Output of a DFT surrogate (not first-principles results)

| Compound | Space group | Theory | Remark | Result |
|---|---|---|---|---|
| Ga gate on HfSiO4 | - | ML-r2SCAN | a learned potential made the glass | unrelaxed W_ad 0.41 J/m² |
| SiPb2S6 | P-31m | ML-r²SCAN+rVV10 | - | effective mass of holes 0.97 m_0 |
| KSbO3/KTa0.75Nb0.25O3 heterojunction, strained to NdScO3 (001) | - | an ML model of a dielectric-dependent hybrid with spin–orbit coupling | this method failed a lab check | conduction band step from KSbO3 to KTa0.75Nb0.25O3 2.24 eV |
| HgTbS2 | P21/c | ML-r2SCAN | - | formation energy from the elements -1.50 eV/atom |